Machine-learning estimates, not calculations

ML-estimated DFT-r2SCAN run on SiC [P63mc], Ti migration by the vacancy mechanism, 4H, on Si's site, paired with a vacancy of Si, charge +2 finished: migration barrier = 5.52 eV
estimated DFT-HSE06 run on Ga1 N1, Li_Ga-Sn_Ga pair finished: binding energy (positive if they attract) (Li_Ga(-1) + Sn_Ga(+1) → Li_Ga–Sn_Ga(0)) = 0.63 eV
ML-DFT-HSE06 run on m-HfO2, Ba_Hf-C_i pair (remark: shallow levels aren't counted) finished: transition level above valence band (-1/-2) = 3.51 eV
ML-DFT-HSE06 run on monoclinic ZrO2 [P21/c], Ta on Zr's site next to interstitial K (remark: shallow levels aren't counted) finished: transition level above valence band (+1/0) = 4.97 eV